Machine-learning estimates, not calculations

At the estimated HSE06 level, Sc on Si's site next to interstitial H in 4H-SiC (space group P63mc) shows a binding energy for neutral defects (positive if bound) of 3.55 eV.
At the ML-estimated HSE06 level, In on Hf's site next to interstitial O in monoclinic HfO2 (space group P21/c) shows a binding energy for Fermi level at the conduction band minimum (positive if bound) of -0.25 eV.
According to estimated HSE06, tantalum diffusing interstitially in silicon (charge state -1) has a migration barrier of 2.18 eV.